Estimated by a model fitted to DFT

{"formula": "P-6m2 TaN(11-20) on P-421m BaSe3(101)", "xc": "surrogate r2SCAN+rVV10", "remark": "this method failed a lab check: work of separation", "work per unit area to separate the interface into two free surfaces [J/m²]": 2.67}
{"formula": "cubic Sc3InN(100)/defect chalcopyrite ZnIn2Te4(100) interface", "xc": "surrogate r2SCAN+rVV10", "remark": "this method failed a lab check: work of separation", "work per unit area to separate the interface into two free surfaces [J/m²]": 1.8}
{"formula": "cubic MgAg(100)/scheelite-type SrZnF4(001) interface", "xc": "surrogate r2SCAN+rVV10", "remark": "this method failed a lab check: work of separation", "work per unit area to separate the interface into two free surfaces [J/m²]": 1.2}
{"formula": "tetragonal LaCuOSe(100)/cubic InP(100) interface", "xc": "surrogate r2SCAN+rVV10", "work per unit area to separate the interface into two free surfaces [J/m²]": 0.94}
{"formula": "hexagonal Nb2GaC(0001)/orthorhombic ScGe2(010) interface", "xc": "surrogate r2SCAN+rVV10", "work per unit area to separate the interface into two free surfaces [J/m²]": 4.53}
{"formula": "pyrochlore Bi2Ir2O7(110)/perovskite Ti3AlC(110) interface", "xc": "surrogate r2SCAN+rVV10", "work per unit area to separate the interface into two free surfaces [J/m²]": 5.87}
{"formula": "cubic Nb3Al2C(110)/orthorhombic Cu2GeTe3(010) interface", "xc": "surrogate r2SCAN+rVV10", "work per unit area to separate the interface into two free surfaces [J/m²]": 2.28}
{"formula": "Fm-3m HfC(100) on P42/mnm SnO2(100)", "xc": "surrogate r2SCAN+rVV10", "remark": "this method failed a lab check: work of separation", "work per unit area to separate the interface into two free surfaces [J/m²]": 1.78}
{"formula": "hexagonal WN(10-10)/hexagonal perovskite Ba5Nb4O15(0001) interface", "xc": "surrogate r2SCAN+rVV10", "remark": "this method failed a lab check: work of separation", "work per unit area to separate the interface into two free surfaces [J/m²]": 0.65}
{"formula": "hexagonal Al5C3N(0001)/PbFCl-type NdOCl(001) interface", "xc": "surrogate r2SCAN+rVV10", "work per unit area to separate the interface into two free surfaces [J/m²]": 0.29}
{"formula": "cubic ScPt3(100)/CrB-type NiB(111) interface", "xc": "surrogate r2SCAN+rVV10", "work per unit area to separate the interface into two free surfaces [J/m²]": 3.82}
{"formula": "L10 MnPt(001)/hcp Os(0001) interface", "xc": "surrogate r2SCAN+rVV10", "work per unit area to separate the interface into two free surfaces [J/m²]": 4.95}
{"formula": "orthorhombic YSi(010)/rhombohedral GaF3(11-20) interface", "xc": "surrogate r2SCAN+rVV10", "remark": "this method failed a lab check: work of separation", "work per unit area to separate the interface into two free surfaces [J/m²]": 2.2}
{"formula": "cubic CaSe(100)/rhombohedral CuAlO2(01-12) interface", "xc": "surrogate r2SCAN+rVV10", "work per unit area to separate the interface into two free surfaces [J/m²]": 0.55}
{"formula": "hexagonal VP(10-10)/tetragonal Hf5Te4(110) interface", "xc": "surrogate r2SCAN+rVV10", "work per unit area to separate the interface into two free surfaces [J/m²]": 1.2}
{"formula": "orthorhombic Na2S5(001)/rhombohedral MnTiO3(10-14) interface", "xc": "surrogate r2SCAN+rVV10", "work per unit area to separate the interface into two free surfaces [J/m²]": 0.75}